# A fitted model's guesses for possibly hypothetical materials (not simulated directly)

Crystal; Symmetry; Theory; Result
V₁₅Y₆Ba₆Se₃₀S₄; F4̄3m, no. 216; ML-r²SCAN; incompressibility 58 GPa
MoTe₂ monolayer contacted by HfN(100); -; ML-r²SCAN+rVV10; unrelaxed interfacial cleavage energy 1.43 J m⁻²